Properties predicted by machine learning for real and hypothetical materials (not first-principles results).

YCuS$_{2}$ in #14 | ML-r2SCAN, averaged at 300 K, over all directions | direction-averaged hole mass: 0.79 m0
V$_{2}$S$_{4}$(SH) in #12 | ML-r2SCAN+U | hole effective mass m$_{h}$*: 2.09 m0
Cr$_{2}$GeAs$_{2}$W$_{2}$O$_{13}$ in #4 | ML-r2SCAN meta-GGA | hole effective mass m$_{h}$*: 14.1 m0
Na$_{2}$Al(CO$_{3}$)(SbO$_{4}$) in #2 | ML-r2SCAN meta-GGA | hole effective mass m$_{h}$*: 13.8 m0
BaZnF$_{4}$ in #58 | ML-r2SCAN meta-GGA | hole effective mass m$_{h}$*: 4.8 m0
La$_{9}$Gd$_{3}$Y$_{2}$In$_{6}$I$_{12}$O$_{24}$ in #25 | ML-r2SCAN meta-GGA | hole effective mass m$_{h}$*: 1.19 m0
Mg$_{3}$AlP$_{3}$O$_{12}$ in #146 | ML-r2SCAN meta-GGA | hole effective mass m$_{h}$*: 9.2 m0
Ra2Ho(BO3)2Br in P21/m | ML-r2SCAN meta-GGA | hole effective mass m$_{h}$*: 2.85 m0
Sc2(TeO4)3 in P21/c | ML-r2SCAN meta-GGA | hole effective mass m$_{h}$*: 5.5 m0
Sr$_{4}$AlNbO$_{8}$ in #14 | ML-r2SCAN meta-GGA | hole effective mass m$_{h}$*: 7.6 m0
Rb$_{3}$SrZn$_{2}$F$_{9}$ in #164 | ML-r2SCAN meta-GGA | hole effective mass m$_{h}$*: 2.53 m0
C12H24MgO2 in P-1 | ML-r2SCAN+rVV10 | hole effective mass m$_{h}$*: 10.2 m0
Co13H22C10BrN5O7 in Imm2 | ML-r2SCAN+rVV10 | hole effective mass m$_{h}$*: 8.0 m0
W2ReSe4S2 in P3m1 | ML-r2SCAN+rVV10 | hole effective mass m$_{h}$*: 0.96 m0
KGaS2 in P41212 | ML-r2SCAN+U | hole effective mass m$_{h}$*: 1.75 m0
Fr2CuPbF6 in I4/mmm | ML-r2SCAN meta-GGA | hole effective mass m$_{h}$*: 1.47 m0
NiCr$_{2}$O$_{7}$ in #2 | ML-r2SCAN+U | hole effective mass m$_{h}$*: 8.3 m0
Ba$_{4}$Mg$_{2}$Al$_{2}$Se$_{8}$S in #2 | ML-r2SCAN+rVV10 | hole effective mass m$_{h}$*: 1.34 m0
Rb$_{2}$TaOCl$_{5}$ in #107 | ML-r2SCAN+rVV10 | hole effective mass m$_{h}$*: 2.14 m0
C$_{26}$H$_{34}$P$_{4}$O$_{6}$Se$_{2}$ in #2 | ML-r2SCAN+rVV10 | hole effective mass m$_{h}$*: 7.6 m0
La$_{2}$VInO$_{6}$ in #14 | ML-r2SCAN+U | hole effective mass m$_{h}$*: 9.9 m0
Cs$_{2}$Tl(O$_{2}$)$_{4}$ in #119 | ML-r2SCAN meta-GGA | hole effective mass m$_{h}$*: 7.6 m0
SbAsSeS2 in P21/c | ML-r2SCAN meta-GGA | hole effective mass m$_{h}$*: 1.22 m0
LiSi$_{2}$O$_{4}$ in #12 | ML-r2SCAN+U | hole effective mass m$_{h}$*: 1.99 m0